ML-HSE06 with spin–orbit coupling predicts that a GaAsP (P fraction 0.125)/InGaAs (In fraction 0.125) heterostructure on InP(001) (remark: this method failed a lab check) has an electron barrier from the first layer into the second of -0.16 eV.
ML-r2SCAN+rVV10 gives amorphous (Lu2O3)0.361(TiO2)0.639 (remark: a learned potential made the glass) a density of 6.90 g/cm³.
an ML model of a dielectric-dependent hybrid with spin–orbit coupling gives a β-Al1.25In0.5Ga0.25O3/β-(Al0.25Ga0.75)2O3 heterostructure on β-Al1.5In0.25Ga0.25O3(010) (remark: this method failed a lab check) a hole barrier from the first layer into the second of -0.17 eV.
ML-r2SCAN+rVV10 predicts that a cubic KO3Tc(110) slab (Pm-3m) has a surface energy of 1.24 J/m².
ML-DFT (r2SCAN) predicts that Zn2As6O11 (P1) has a shear modulus of 16.9 GPa.
ML-r2SCAN+rVV10 with HSE06 band edges predicts that Ir(001) on BeAl2O4(101) (olivine structure) has an electron barrier of 4.94 eV.
ML-r2SCAN with HSE06's shift predicts that amorphous As6Te94 (remark: a learned potential made the glass; this method failed a lab check) has an estimated Tauc gap of 0.48 eV.
an ML model of a dielectric-dependent hybrid with spin–orbit coupling predicts that a KTaO3/LaAl0.25Sc0.75O3 heterostructure on LaGaO3(001) (remark: this method failed a lab check) has a hole barrier from the first layer into the second of -0.29 eV.
ML-DFT (r2SCAN) gives tetragonal Au2GdGe2 (I4/mmm) a shear modulus of 29.0 GPa.
ML-DFT (r2SCAN) predicts that the neutral V_Zn defect in cubic Al14Si28Zn19 (Fd-3m) (μ_Zn at the Zn-rich limit) has a formation energy of 0.06 eV.
ML-DFT (r2SCAN) predicts that Ge(001) contacted by Yb has an interface energy of -1.82 J/m².
ML-DFT (r2SCAN) predicts that a trigonal CoFeSn(11-20) slab (P-3m1) has a work function of 4.53 eV.
ML-DFT (r2SCAN) predicts that monoclinic Ca2N3Pa (C2/m) (remark: without LO-TO splitting) has a highest zone-center phonon of 591 cm⁻¹.
ML-r2SCAN+rVV10 predicts that monoclinic Te5Y6 (C2/m) has a plasma frequency of 2.34 eV.
ML-DFT (r2SCAN) predicts that a trigonal Fe8LiO4Sc7(0001) slab (P-3m1) has a work function of 2.62 eV.
ML-r2SCAN+rVV10 with HSE06 band edges gives a film of CuZn(110) on BaO-terminated cubic perovskite-structured BaSnO3(001) an electron barrier of -0.15 eV.
ML-hybrid DFT (HSE06) predicts that a triclinic BBaInS2Te2(-111) slab (P-1) (from the bulk band edges) has an ionization energy of 5.65 eV.
ML-r2SCAN+rVV10 predicts that amorphous Ge33Si40S27 (remark: a learned potential made the glass) has a Young's modulus of 71 GPa.
ML-r2SCAN+rVV10 with HSE06 band edges gives Fm-3m KF(100) on I4/mmm Ba2ZnN2(001) a valence offset (film less substrate) of -6.10 eV.
ML-DFT (r2SCAN) gives the neutral V_O defect in tetragonal Eu11La6O3 (I4/mcm) (μ_O at the O-rich limit) a formation energy of 6.40 eV.
ML-DFT (r2SCAN) predicts that an orthorhombic As2Ca9S6(100) slab (Pnma) (from the bulk band edges) has an ionization energy of 3.31 eV.
ML-r2SCAN+rVV10 predicts that amorphous Ag6Sb25S69 (remark: a learned potential made the glass) has a formation energy of -0.06 eV/atom.
ML-DFT (r2SCAN) gives a monoclinic CsPb12Pt2Y5(100) slab (C2/c) a work function of 3.00 eV.
ML-DFT (r2SCAN) predicts that monoclinic InO6PaSr2 (P21/c) has a formation energy of -3.17 eV per atom.
ML-DFT (r2SCAN) predicts that SrRbIrF6 (P-31c) has a hole mass of 31.6 m_e.
ML-HSE06 with spin–orbit coupling predicts that an InAlAs (In fraction 0.8125)/In0.9375Ga0.0625As0.8125Sb0.1875 heterostructure on InAs(110) (remark: this method failed a lab check) has an electron barrier from the first layer into the second of -0.11 eV.
ML-r2SCAN+rVV10 predicts that the 1L HfS2/NbSe2 interface has a unrelaxed work of separation of 0.26 J/m².
ML-DFT (r2SCAN) predicts that a cubic N4SnZr2(111) slab (Fd-3m) has a surface energy of 1.93 J/m².
ML-r2SCAN with HSE06 band edges predicts that the Nb_Sn defect in triclinic Lu4O12Sn3 (P-1) (remark: further charges may be stable) has a transition level above valence band (0/-1) of 4.44 eV.
ML-DFT (r2SCAN) gives Fe80Ta6Si8P6 glass (remark: a learned potential made the glass) a density of 8.08 g/cm³.
an ML model of a learned potential predicts that amorphous Si0.67Ga0.24Sc0.09O1.623N0.141 has a density of 2.75 g/cm³.
ML-r2SCAN with hybrid band edges gives amorphous Y0.6Al0.4O1.5 on monolayer WS2 (remark: a learned potential made the glass; this method failed a lab check) an electron barrier of 2.89 eV.